# Values estimated by a neural network for possibly hypothetical materials (not calculations)

ML-r2SCAN with HSE06 band edges predicts that Co_Ga in monoclinic Ga₂S₃ (space group Cc) (remark: further charges may be stable) has an acceptor ionization energy (0/-) of 0.97 eV. ML-DD-RSH-CAM gives Hᵢ in monoclinic NbAlO₄ (space group C2/m) (remark: further charges may be stable) a (+/0) CTL above the VBM of 4.87 eV. ML-r²SCAN gives orthorhombic Ga₃AsSe₃ (space group Pmn2₁) a low-frequency dielectric constant of 11.2. ML-HSE gives Y_Mg in rhombohedral GaMgAsS (space group R3m) (remark: further charges may be stable) a (+/0) CTL above the VBM of 1.94 eV. ML-r2SCAN+rVV10 predicts that the 1L-HfSe₂/Ta(110) interface has an unrelaxed work of separation W_sep of 1.86 J m-2. ML-HSE predicts that Srᵢ in monoclinic OsSr₂O₄ (space group P2₁/c) (remark: further charges may be stable) has a (+/0) CTL above the VBM of 1.67 eV. ML-r2SCAN+rVV10 gives the (0001) trigonal Tl₆O₂Te surface (space group P3̄) an E_vac − E_VBM of 4.44 eV. ML-r2SCAN+rVV10 gives orthorhombic Cs₃BaZn₂SiSn₃Se₄ (space group I222) a m_e* of 0.69 m0. ML-r2SCAN+rVV10 with HSE06 band edges gives a monoclinic MgWO₄(110)/orthorhombic Bi₂TeO₆(010) stack a barrier height for holes going from MgWO₄ to Bi₂TeO₆ of -0.72 eV. ML-r²SCAN predicts that the (001) surface of LiSrSb (space group Pnma) (from the bulk band edges) has an E_vac − E_VBM of 2.32 eV. ML-RPBE gives the (11-20) surface of Ti2CN4 (space group P3) a hydrogen adsorption energy calculated with the RPBE functional of -0.14 eV. ML-r2SCAN+rVV10 with HSE06 band edges predicts that CuPd(110)/InTaO₄(010) has a Schottky barrier height for electrons of 2.20 eV.